# Neural-network predictions

Calculations on a stack with a mixed oxide of gallium (75%) and zirconium (25%) between amorphous SiO2 and amorphous HfO2 with ML-r2SCAN (remark: a learned potential made the glass; this method failed a lab check; the HfO2 is largely crystalline) yield a Vth shift of 0.078 V.
Calculations on Fm-3m Pt(100) on Cmc21 Ag2GeS3(100) with ML-r2SCAN+rVV10 with HSE06 band edges (remark: this method failed a lab check) yield an n-type Schottky barrier height of 0.61 eV.
Calculations on Sn2Tb2O7 [Fd-3m] with ML-r2SCAN+rVV10 yield an E_form of -2.92 eV/atom.
Calculations on amorphous Hf–Al–Lu–La–O (12.4 at.% Hf, 12 at.% Al, 7.5 at.% Lu, 5.6 at.% La and 62.5 at.% O) with ML-r2SCAN+rVV10 (remark: a learned potential made the glass) yield a dens. of 7.20 g/cm3.
With ML-r2SCAN, we obtain for the (100) face of Zn4MnO4Se [I-4] a valence band maximum below the vacuum level of 4.95 eV.
With ML-r2SCAN, we obtain for the interface between crystalline Ni3Al and amorphous Al2O3, interfacial oxygen 2 nm⁻² (remark: a learned potential made the glass; this method failed a lab check) an effective metal work function of 4.90 eV.
With ML-HSEsol, we obtain for TmY3Se3S3 [P-1] (remark: 4f levels left out) a predicted band gap of 2.39 eV.
Calculations on Ca and Sn on each other's sites in Ca3SnO [Pm-3m] (charge: 0) with ML-r2SCAN+rVV10 yield a total energy change on exchanging the positions of two nearby atoms of 8.38 eV.
Calculations on the (11-21) face of Ba5P3 [P6_3/mcm] with ML-r2SCAN+rVV10 yield a workfunction of 2.29 eV.
With ML-HSE06 with spin–orbit coupling, we obtain for the junction between InSb and In0.4375Al0.5625Sb, pseudomorphic on AlAs0.3125Sb0.6875(001) (remark: this method failed a lab check) a valence band offset Ev(first layer) − Ev(second layer) of 0.42 eV.
With ML-r2SCAN, we obtain for the (01-18) face of Rb6In22Ni5Ag3 [R-3m] a surface energy per unit area of 0.47 J m-2.
Calculations on the (10-11) face of Ti2Mn9Pd [P6/mmm] with ML-r2SCAN yield a workfunction of 3.87 eV.
Calculations on the (110) face of ScPd3 [Pm-3m] with ML-PBEsol yield a workfunction of 4.31 eV.
With ML-r2SCAN+rVV10 with HSE06 band edges, we obtain for 1L MoTe2 contacted by Nb(100) (remark: this method failed a lab check) an n-type Schottky barrier height of 0.66 eV.
With ML-r2SCAN+rVV10 with HSE06 band edges, we obtain for the Co(0001)/C(111) (diamond type) interface an n-type Schottky barrier height of 3.94 eV.
With ML-r2SCAN+rVV10, we obtain for amorphous ZnGeSe (atomic ratio Zn:Ge:Se = 9:61:30) (remark: a learned potential made the glass) a dens. of 5.02 g/cm3.
With ML-HSE06, we obtain for C24H32CoN10O10 [P-1] a predicted band gap of 3.67 eV.
Calculations on the (10-11) face of Cr [P6_3/mmc] with ML-r2SCAN yield a workfunction of 4.16 eV.
With ML-r2SCAN+rVV10 with HSE06 band edges, we obtain for orthorhombic Li2PdO2(001) grown on TiO2(101) (P4_2/mnm), lattice match 2 a valence band offset Ev(film) − Ev(substrate) of 0.82 eV.
Calculations on amorphous Hf–La–Si–O–N (24.9 at.% Hf, 11.5 at.% La, 3.2 at.% Si, 34.4 at.% O and 26 at.% N) with ML-r2SCAN with HSE06's shift (remark: a learned potential made the glass; this method failed a lab check) yield a predicted Tauc band gap of 3.43 eV.
With ML-r2SCAN, we obtain for the interface between Sn3Ru and amorphous ZrO2 (remark: a learned potential made the glass; this method failed a lab check) an effective metal work function of 4.26 eV.
Calculations on Y3Ga2BAs2P4 [P-1] with ML-r2SCAN yield an effective mass of electrons of 0.45 m_e.
Calculations on MgAg2Sn2 [I4/mmm] with ML-r2SCAN yield a room-temperature resistivity of 15.9 micro-ohm cm.
With ML-r2SCAN+rVV10, we obtain for trigonal Ag2F(01-11) on rhombohedral Al2O3(0001) (remark: this method failed a lab check) an interfacial work of separation of 1.48 J m-2.